Output of a DFT surrogate for known or invented materials:

We ran ML-r²SCAN+rVV10 with HSE06 band edges on a BPO4(100) (I-4)/CuGaSe2(101) (I-42d) stack and found that its VBO (film relative to the substrate) is -6.41 eV.
When a-La0.45Sn0.37Y0.18O1.69 is calculated with ML-r²SCAN+rVV10 (remark: a learned potential made the glass), the energy of formation is -3.01 eV per atom.
We ran ML-r2SCAN meta-GGA on a neutral S vacancy in C15H16O4S (P-1) (S-rich) and found that its defect formation energy is 2.24 eV.
When the (101) surface of TiAu4Zn (C2/m) is calculated with ML-r2SCAN meta-GGA, the electron work function is 4.68 eV.
We ran ML-r2SCAN meta-GGA on Co3Ba on amorphous Al2O3 (remark: a learned potential made the glass) and found that its rigid work of separation is 1.59 J/m2.
When a (10-2)-oriented CdB2Se4 surface (P2_1/c, #14) is calculated with ML-r2SCAN meta-GGA, the surface formation energy is 0.21 J/m2.
We ran ML-r2SCAN meta-GGA on Ag3Bi3TeSe2Br6 (Cmcm, #63) and found that its effective hole mass is 0.68 mₑ.
When CsCdRhBr6 (P312, #149) is calculated with ML-r²SCAN+rVV10, the average electron effective mass is 6.5 mₑ.
When amorphous SiO2/HfO2 with an oxide layer of 50% Ce and 50% Sc, at 10.9×10¹⁴ cations/cm² is calculated with ML-r2SCAN meta-GGA (remark: a learned potential made the glass; this method failed a lab check; the HfO2 is largely crystalline), the ΔVth is -0.382 V.
We ran ML-r2SCAN meta-GGA on Ba2LaSbO6 (Fm-3m, #225) and found that its static relative permittivity is 26.8.
When Na2ThSnTe4 (P2/m, #10) is calculated with ML-r²SCAN+rVV10, the E_form is -1.07 eV per atom.
We ran ML-r2SCAN meta-GGA on a ZrGe/diamond(110) Schottky junction and found that its interfacial energy σ is 3.57 J/m2.
When NaLaTiO4 (P-1, #2) is calculated with ML-HSE06 hybrid DFT, the ε_inf is 3.35.
When the Ni(111)/1L ZrSe2 contact is calculated with ML-r²SCAN+rVV10 with HSE06 band edges (remark: this method failed a lab check), the electron barrier height is 0.30 eV.
We ran ML-GGA-PBEsol on Ti14Ga7Co3Si18 (F-43m, #216) and found that its predicted band gap is 0.00 eV.
When a-Hf0.64K0.24Na0.12O1.46 is calculated with ML-r²SCAN+rVV10 (remark: a learned potential made the glass), the energy of formation is -3.37 eV per atom.
When a-Si0.59Al0.24Ti0.17O1.88 is calculated with ML-r2SCAN meta-GGA (remark: a learned potential made the glass), the ΔEf is -2.98 eV per atom.
We ran ML-r²SCAN+rVV10 on a-Se0.38Sb0.32Te0.3 (remark: a learned potential made the glass) and found that its energy of formation is -0.09 eV per atom.
We ran an ML model of a dielectric-dependent hybrid with spin–orbit coupling on PbSnO3/KNbO3 on BiScO3(001) (remark: this method failed a lab check) and found that its VBO (first layer relative to the second layer) is 0.34 eV.
We ran ML-r²SCAN+D3 on a-S0.78Ge0.15As0.07 (remark: a learned potential made the glass) and found that its predicted band gap (tail states excluded) is 2.41 eV.
We ran ML-r²SCAN with HSE06 band edges on Sn on In's site in InAlN2 (Pna21) (remark: further charges may be stable) and found that its E(0/+) - E_VBM is 2.74 eV.
We ran ML-r2SCAN meta-GGA on Cu6Pt5 (Fdd2, #43) and found that its bulk modulus K is 204 GPa.
When Na2S2O7 (C2/c) is calculated with ML-G0W0 with spin-orbit coupling, the predicted band gap is 9.72 eV.
When KN3 (Pa-3, #205) is calculated with ML-r²SCAN, quasi-harmonic to first order, the r²SCAN orientation-averaged coefficient of linear thermal expansion at 300 K is 39.1 ×10⁻⁶ K⁻¹.
We ran ML-r²SCAN with HSE06 band edges on a GdSi/AlGaN2(000-1) Schottky junction (remark: this method failed a lab check; 4f levels left out) and found that its electron barrier height is 1.80 eV.
We ran ML-r2SCAN meta-GGA on Ho on GaAs(001) and found that its interfacial energy σ is -3.67 J/m2.
We ran ML-r²SCAN+rVV10 on P21/c Ba2Bi2O5(100) on I4/mmm Na3PaF8(001) (remark: this method failed a lab check) and found that its interface separation energy is 0.46 J/m2.
When NbTe5 (Cmcm, #63) is calculated with ML-r²SCAN+rVV10, the E_form is -0.26 eV per atom.
We ran ML-r²SCAN+U on Li2ZnMn3O8 (P4_332, #212) and found that its average electron effective mass is 1.42 mₑ.
We ran ML-r2SCAN meta-GGA on amorphous SiO2/HfO2 with an oxide layer of 50% Yb and 50% Zr, at 3.6×10¹⁴ cations/cm² (remark: a learned potential made the glass; this method failed a lab check; the HfO2 is largely crystalline) and found that its ΔVth is -0.148 V.
We ran ML-r²SCANh on KAu (Fm-3m, #225) and found that its ε_inf is 3.75.
We ran ML-r2SCAN meta-GGA on Ta2VZnSi4As4 (P4mm) and found that its bulk modulus K is 146 GPa.